Machine-learning estimates, not calculations

Formula  Space group  System  Method  Remark  Result
wurtzite BeO  P63mc  Ga on Be's site next to interstitial K  surrogate HSE06  shallow levels aren't counted  transition level below conduction band (+2/0) 3.35 eV
Ge  Fd-3m  Ge-vacancy-assisted migration of Ge-site vanadium, diamond-cubic, charge state 0  surrogate HSE06  -  migration barrier 1.33 eV
F3Y  Pnma  Cr diffusing interstitially, orthorhombic, charge state +1  ML-estimated r2SCAN  -  migration barrier 1.2 eV
α-quartz O2Si  P3221  nearest-neighbor V_{O}–Li_{i} pair  ML-HSE06  -  binding energy (positive if they attract) (Fermi level at the conduction band's bottom) 0.85 eV
monoclinic O2Zr  -  nearest-neighbor Cu_{i}–O_{i} pair  ML-predicted HSE06  -  binding energy (positive if they attract) (between neutral defects) 3.41 eV
CaF2  Fm-3m  Sb diffusing interstitially, fluorite-type, charge state +1  ML-predicted HSE06  -  migration barrier 1.09 eV
B3 AlAs  -  nearest-neighbor F_{As}–Sc_{Al} pair  ML-estimated HSE06  -  binding energy (positive if they attract) (F_As(+1) + Sc_Al(0) → F_As–Sc_Al(+1)) 0.8 eV
B4 OZn  -  nearest-neighbor V_{Zn}–Cu_{i} pair  ML-estimated HSE06  -  binding energy (positive if they attract) (v_Zn(-1) + Cu_i(+1) → v_Zn–Cu_i(0)) 3.46 eV
FOY  R-3m  Pd diffusing interstitially, rhombohedral, charge state +2  surrogate HSE06  -  migration barrier 1.48 eV
tetragonal rutile O2Sn  -  nearest-neighbor S_{O}–H_{i} pair  surrogate HSE06  -  binding energy (positive if they attract) (S_O(+4) + H_i(+1) → S_O–H_i(+5)) -0.9 eV
GaInO4Zn  P2/m  nearest-neighbor I_{O}–Ti_{In} pair, alloy in an ordered configuration  surrogate HSE06  -  binding energy (positive if they attract) (I_O(+2) + Ti_In(+1) → I_O–Ti_In(+3)) -0.45 eV
hexagonal La2O3  P-3m1  nearest-neighbor Fe_{La}–Zn_{La} pair  ML-estimated HSE06  -  binding energy (positive if they attract) (Fe_La(+1) + Zn_La(0) → Fe_La–Zn_La(+1)) 0.5 eV
Al2O3  C2/m  Re diffusing interstitially, θ-phase, charge state +2  ML-HSE06  -  migration barrier 1.3 eV
CSi  F-43m  Si-vacancy-assisted migration of Si-site Bi, 3C, charge state +1  ML-estimated r2SCAN  -  migration barrier 6.46 eV
2H-S2W  P63/mmc  nearest-neighbor I_{S}–Sn_{W} pair  ML-estimated HSE06  shallow levels aren't counted  transition level above valence band (0/-1) 0.07 eV
BN  F-43m  Nb on B's site next to Si on B's site  surrogate HSE06  -  binding energy (positive if they attract) (Nb_B(-1) + Si_B(+1) → Nb_B–Si_B(0)) 1.33 eV
HfO2  Pca21  nearest-neighbor V_{O}–Cr_{i} pair  estimated HSE06  -  binding energy (positive if they attract) (v_O(+1) + Cr_i(0) → v_O–Cr_i(+1)) 1.33 eV
GaP  F-43m  Ag diffusing interstitially, zinc-blende, charge state +2  ML-predicted HSE06  -  migration barrier 0.72 eV
zinc-blende Si0.5Ge0.5  -  nearest-neighbor C_{Si}–Mn_{i} pair, alloy in an ordered configuration  ML-estimated HSE06  -  binding energy (positive if they attract) (between neutral defects) 0.37 eV
w-AlN  -  nearest-neighbor Hf_{Al}–Nb_{Al} pair  ML-HSE06  shallow levels aren't counted  transition level above valence band (+2/+1) 3.08 eV
bixbyite In2O3  -  nearest-neighbor Ag_{In}–K_{i} pair  ML-predicted HSE06  -  binding energy (positive if they attract) (Ag_In(-2) + K_i(+1) → Ag_In–K_i(-1)) 1.2 eV
ordered Hf0.5Zr0.5O2  Pc  nearest-neighbor V_{Zr}–Li_{i} pair, alloy in an ordered configuration  ML-predicted HSE06  -  binding energy (positive if they attract) (v_Zr(-2) + Li_i(+1) → v_Zr–Li_i(-1)) 2.3 eV
cubic O3Y2  Ia-3  nearest-neighbor Ga_{Y}–Nb_{Y} pair  ML-predicted HSE06  -  binding energy (positive if they attract) (Ga_Y(0) + Nb_Y(+1) → Ga_Y–Nb_Y(+1)) 0.35 eV
cubic O3Sc2  Ia-3  nearest-neighbor Be_{Sc}–V_{Sc} pair  ML-predicted HSE06  -  binding energy (positive if they attract) (Be_Sc(-1) + v_Sc(-1) → Be_Sc–v_Sc(-2)) 0.95 eV
GaSb  F-43m  Ga-vacancy-assisted migration of Ga-site Hf, zinc-blende, charge state -1  ML-HSE06  -  migration barrier 1.93 eV
CuAu-I ordered InGaAs2  P-4m2  Lu on Ga's site next to P on In's site, an ordered alloy  ML-estimated HSE06  -  binding energy (positive if they attract) (between neutral defects) 0.38 eV
ZnTe  F-43m  C migration by the vacancy mechanism, zinc-blende, on Zn's site, paired with a vacancy of Zn, charge -2  ML-estimated r2SCAN  -  migration barrier 2.06 eV
Co  P63/mmc  Co-vacancy-assisted migration of Co-site Cr, hcp  estimated r2SCAN  -  migration barrier 0.78 eV
β-Ga2O3  C2/m  nearest-neighbor Mn_{Ga}–C_{i} pair  ML-HSE06  -  binding energy (positive if they attract) (Mn_Ga(-1) + C_i(0) → Mn_Ga–C_i(-1)) 0.43 eV
NZr  Fm-3m  N-vacancy-assisted migration of N-site Cl, rock-salt  surrogate r2SCAN  -  migration barrier 3.64 eV
TiO2  I41/amd  Ta migration by the interstitial mechanism, anatase, charge +5  surrogate r2SCAN  -  migration barrier 2.31 eV
diamond (C)  -  nearest-neighbor Mg_{C}–N_{i} pair  ML-HSE06  -  binding energy (positive if they attract) (Mg_C(-1) + N_i(0) → Mg_C–N_i(-1)) 3.52 eV